Predictions of a model fitted to DFT for materials that may not exist (not calculations).

When orthorhombic Ba-Cu-Ga-Hf compound BaCu2GaHf2 in Cmcm is calculated with ML-DFT (r2SCAN), the imaginary part of the dielectric constant at a wavelength of 633 nm is 18.
We ran ML-DFT (r2SCAN) on orthorhombic Sr-Mg-Ga compound SrMg2Ga in Cmcm and found that its imaginary part of the dielectric constant at a wavelength of 633 nm is 27.
We ran ML-DFT (r2SCAN) on Sc4AuInN2 in P-6m2 and found that its imaginary part of the dielectric constant at a wavelength of 633 nm is 11.
When orthorhombic Ba2In7Cu7Sn5Te5 in Imm2 is calculated with ML-DFT (r2SCAN), the imaginary part of the dielectric constant at a wavelength of 633 nm is 25.